Estimates, from a fitted model

# ML-estimated ionization energy [eV]; ML-estimated modulus of rigidity [GPa]
ZrAg2F6 | 7.9, 13.8
Zn0.8Sn1.2N2 | 5.8, 73
Sn2TeSe | 5.0, 16.7
RbSrZnCl5 | 7.8, 9.5
Rb2Be3H8 | 4.8, 16.3
HfS1.1Se0.9 | 6.6, 25.8
Zn0.02TeCd0.98 | 5.9, 14.3
Rb3Bi2Cl9 (space group P-3m1) | 7.1, 7.7